formula & symmetry & theory & Debye temp. [K] \\
\hline
tetragonal InIr$_{5}$Lu$_{2}$Tb & P4/mmm & ML-DFT-r2SCAN & 272 \\
cubic MgNa$_{6}$O$_{8}$ & Fm$\bar{3}$m & ML-DFT-r2SCAN & 550 \\
Ag5GaNa4 & C2/c & ML-DFT-r2SCAN & 194 \\
rhombohedral BaCuGaIr & R3m & ML-DFT-r2SCAN & 196 \\
LaReO3(TeO3) & Cmmm & ML-DFT-r2SCAN & 320 \\
MnCuTeAuSe4 & P-3m1 & ML-DFT-r2SCAN & 186 \\
monoclinic Eu$_{2}$O$_{11}$Se$_{4}$ & C2/c & ML-DFT-r2SCAN & 311 \\
orthorhombic CoSiZr$_{3}$ & Cmcm & ML-DFT-r2SCAN & 384 \\
Ba2PdRh4Sb3 & P-4m2 & ML-DFT-r2SCAN & 218 \\
trigonal Ag$_{2}$ScSn$_{2}$Ta & P3m1 & ML-DFT-r2SCAN & 271 \\
cubic GaLaRh & P2$_{1}$3 & ML-DFT-r2SCAN & 146 \\
La6Rh5 & Pnnm & ML-DFT-r2SCAN & 175 \\
monoclinic B$_{2}$CLaMn$_{2}$Y & Cm & ML-DFT-r2SCAN & 428 \\
PtS & P42/mmc & ML-DFT-r2SCAN & 238 \\
tetragonal Cu$_{3}$S$_{4}$Se & I$\bar{4}$2m & ML-DFT-r2SCAN & 284 \\
orthorhombic NSb$_{2}$Ti$_{3}$ & Cmmm & ML-DFT-r2SCAN & 310 \\